# Surrogate-model predictions (not calculations)

| Crystal | Symmetry | Case | Theory | Remark | Result |
|---|---|---|---|---|---|
| Ga3VO7 | C2 | vanadium on the gallium site | ML-r²SCAN with HSE06 band edges | further charges may be stable | (1+/0) thermodynamic transition level above the valence band edge 3.00 eV |
| HfCo contact to GaP (001) | - | - | ML-r²SCAN with HSE06 band edges | this method failed a lab check | Ec − EF at the interface 0.99 eV |